# Values estimated by a neural network

With ML-r²SCAN+rVV10, we obtain for the (021) Sc3VO7 surface [C2221, orthorhombic] a surface energy of 1.03 J/m².

Calculations on the (11-20) Fe6Ge2B surface [P-62m, hexagonal] with ML-DFT (r2SCAN) yield a surface energy of 1.87 J/m².

Calculations on the (100) surface of PdCo6 [C2/m] with ML-DFT (r2SCAN) yield a surface energy of 2.23 J/m².

Calculations on the (001) Pd2Cu11Zn7 surface [P4/mmm, tetragonal] with ML-DFT (r2SCAN) yield a surface energy of 1.41 J/m².